Machine-learning estimates, not calculations

{"compound": "monoclinic ZrO2", "system": "Al on Zr's site next to interstitial Cu", "method": "surrogate HSE06", "remark": "shallow levels aren't counted", "E_C − ε(+2/+1) [eV]": 4.44}
{"compound": "InGaZnO4", "space_group": "P2/m", "system": "Ag on Zn's site next to a vacancy of Zn, an ordered alloy", "method": "ML-HSE06", "remark": "shallow levels aren't counted", "transition level above valence band (-2/-3) [eV]": 1.84}
{"compound": "zinc-blende GaAs", "space_group": "F-43m", "system": "Cl at an As site paired with a Lu_Ga substitution", "method": "ML-predicted HSE06", "remark": "shallow levels aren't counted", "+1/0 thermodynamic level (from VBM) [eV]": 0.92}
{"compound": "β-Si3N4", "system": "Li on Si's site next to Sn on Si's site", "method": "estimated HSE06", "stabilization energy of the pair in Li_Si(-2) + Sn_Si(0) → Li_Si–Sn_Si(-2) [eV]": 0.21}
{"compound": "bixbyite Y2O3", "system": "Nb at a site normally held by Y next to the Co interstitial", "method": "estimated HSE06", "reaction energy gain for Nb_Y(+2) + Co_i(+2) → Nb_Y–Co_i(+4) [eV]": -0.92}
{"compound": "SiC", "space_group": "P63mc", "system": "Si-site Nb with an adjacent Si vacancy [+2], 4H", "method": "ML-estimated r2SCAN", "migration enthalpy [eV]": 5.56}
{"compound": "diamond cubic Si", "space_group": "Fd-3m", "system": "Na_Si substitutional defect directly beside an interstitial Na atom", "method": "ML-HSE06", "remark": "shallow levels aren't counted", "+1/0 ionization level above the VBM [eV]": 0.19}
{"compound": "beta-Ga2O3", "space_group": "C2/m", "system": "nearest-neighbor pair of an extra, interstitial O atom and a Li interstitial", "method": "surrogate HSE06", "binding energy at E_F = mid-gap [eV]": 0.31}